C26H20Eu2N4O18 (space group #2) was studied in ML-r2SCAN+rVV10, where its hole effective mass equals 12.8 m_e.
Within ML-r2SCAN meta-GGA, SrTi(VO4)2 (space group #147) is found to have a hole effective mass of 3.06 m_e.
Sr2OBr2 (space group #72) was studied in ML-r2SCAN+rVV10, where its hole effective mass equals 3.5 m_e.
Within ML-r2SCAN+rVV10, Fe2Re4Te2H12SO2 (space group #2) is found to have a hole effective mass of 4.5 m_e.
KLiTcCl6 (space group #5) was studied in ML-r2SCAN+rVV10, where its hole effective mass equals 12.3 m_e.
Cs2CeGdS4 (space group #164) was studied in ML-r2SCAN+rVV10, where its hole effective mass equals 35 m_e.
Within ML-r2SCAN+rVV10, cesium sodium scandium chloride (Cs2NaScCl6) (space group #225) is found to have a hole effective mass of 2.30 m_e.
La3DyBr6N2 (space group #72) was studied in ML-r2SCAN+rVV10, where its hole effective mass equals 2.32 m_e.
Within ML-r2SCAN meta-GGA, Sr5(PO4)3Br (space group #176) is found to have a hole effective mass of 5.5 m_e.
C7H5MgN4S (space group P21/c) was studied in ML-r2SCAN+rVV10, where its hole effective mass equals 6.5 m_e.
Al2Tl2In8Ag2Te19 (space group #2) was studied in ML-r2SCAN+rVV10, where its hole effective mass equals 1.10 m_e.
Within ML-r2SCAN+U+rVV10, Ca3MnI8 (space group #166) is found to have a hole effective mass of 1.39 m_e.